# Approximate values from a learned model for materials that may not exist (not calculations)

hexagonal elpasolite Cs2NaGaF6 | ML-r2SCAN | average electron effective mass: 0.50 m_0
Pr3Ga5O12 garnet | ML-r2SCAN | average electron effective mass: 0.37 m_0
Na2AgBi3S3Br6 (Cmcm) | ML-r2SCAN+rVV10 | average electron effective mass: 0.39 m_0
CsMgAgPb4Cl12 (P-1) | ML-r2SCAN+rVV10 | average electron effective mass: 1.14 m_0
La3Bi5O12 (P-3m1) | ML-r2SCAN | average electron effective mass: 1.66 m_0
Na4MnN3 (C2/c) | ML-r2SCAN | average electron effective mass: 4.4 m_0
MoPo2O7 (Pmn2_1) | ML-r2SCAN+rVV10 | average electron effective mass: 1.75 m_0
SrTh2B2O8 (R-3m) | ML-r2SCAN+U+rVV10 | average electron effective mass: 3.0 m_0
ThOBr (R-3m) | ML-r2SCAN+rVV10 | average electron effective mass: 2.50 m_0
SnGe6Se8 (R-3) | ML-r2SCAN+rVV10 | average electron effective mass: 0.59 m_0
BaBeGa2O5 (Fd-3m) | ML-r2SCAN | average electron effective mass: 0.37 m_0
Cu2HfF8 (C2/m) | ML-r2SCAN | average electron effective mass: 13.3 m_0
Sc6Al2V3GaO18 (R3) | ML-r2SCAN+U | average electron effective mass: 18.7 m_0
Sn7H6CN9O7 (Cm) | ML-r2SCAN+rVV10 | average electron effective mass: 0.86 m_0
AgFeO(SeO3) (P-42m) | ML-r2SCAN+U | average electron effective mass: 13.6 m_0
AgBiPdF6 (P4_2nm) | ML-r2SCAN | average electron effective mass: 20.1 m_0